rhombohedral Cs2CeAg3Br9 (R3, no. 146) by ML-r2SCAN → ε_elec from r2SCAN 5.44
orthorhombic CBTS (BaCu2SnS4) (I222, no. 23) by ML-HSE06 → ε∞ 5.47
Bi2Si3O9 (P63/m) by ML-r²SCANh → ε∞ 3.25
tetragonal lithium strontium germanate (Li2SrGeO4) (I-42m, no. 121) by ML-r2SCAN → ε_elec from r2SCAN 3.10
tetragonal K2Rb4As2Cl9F3 (P4_32_12, no. 96) by ML-HSE06 → ε∞ 2.66
Rb2CuVO4 (C2/c) by ML-r²SCANh → ε∞ 3.04
orthorhombic Pr2Ti2O5S2 (Cmmm, no. 65) by ML-HSE06 → ε∞ 5.74
orthorhombic CdGeTeSe (Pna2_1, no. 33) by ML-HSEsol → ε∞ 9.6
monoclinic Y3Tl2BiS7 (Pm, no. 6) by ML-HSE06 → ε∞ 7.12
orthorhombic Hg2BeTe3 (Imm2, no. 44) by ML-r2SCAN → ε∞ 10.9
rhombohedral CaMnTi2O6 (R3, no. 146) by ML-HSE06 → ε∞ 4.66
tetragonal GeSi2 (I4cm, no. 108) by ML-r2SCAN → ε_elec from r2SCAN 12.6
monoclinic Be4BPS4 (C2, no. 5) by ML-r2SCAN → ε_elec from r2SCAN 5.77
orthorhombic CuPtRuO5 (P2_12_12_1, no. 19) by ML-HSE06 → ε∞ 9.5
rhombohedral Cu2GaSbO6 (R3, no. 146) by ML-HSE06 → ε∞ 4.40
monoclinic KCrUO6(NO3) (P2_1/c, no. 14) by ML-HSE06 → ε∞ 2.89
orthorhombic LiTa4TlO11 (C222_1, no. 20) by ML-r2SCAN → ε∞ 4.99
monoclinic Ti12GeW2O32 (C2, no. 5) by ML-r2SCAN → ε_elec from r2SCAN 6.05
rhombohedral BaGa2O(BO3)2 (R32, no. 155) by ML-r2SCAN → ε_elec from r2SCAN 2.59
triclinic Mn7Co2S2O9F20 (P-1, no. 2) by ML-HSE06 → ε∞ 2.40
triclinic ScAlSi3O9 (P-1, no. 2) by ML-r2SCAN → ε_elec from r2SCAN 2.91
Sr2Al2SiO7 (P-1) by ML-r2SCAN → ε_elec from r2SCAN 2.75
rhombohedral NbBrI (R3m, no. 160) by ML-r²SCAN+rVV10 and HSE06 → ε∞ 7.03
Pb3SnO8 (P2/m) by ML-HSE06 → ε∞ 5.34
TiGe2O6 (Pmn21) by ML-r2SCAN → ε_elec from r2SCAN 5.00
triclinic RbGaSe2 (P-1, no. 2) by ML-r2SCAN → ε_elec from r2SCAN 4.27
rhombohedral Mo16Se31 (R3m, no. 160) by ML-HSE06, on the structure from r²SCAN+rVV10 → HSE06 electronic dielectric constant 13.1
triclinic Sc2ZrWO8 (P-1, no. 2) by ML-HSE06 → ε∞ 4.60
Ba2Mn2OSe2Cl2 (I4/mmm) by ML-HSE06 → ε∞ 4.79
triclinic RbScSe2 (P-1, no. 2) by ML-HSE06 → ε∞ 5.30
monoclinic Cu3SeS2O10 (C2/c, no. 15) by ML-HSE06 → ε∞ 3.36
hexagonal MnAl2B2O7 (P-6, no. 174) by ML-r²SCAN+U and HSE06 → ε∞ 2.98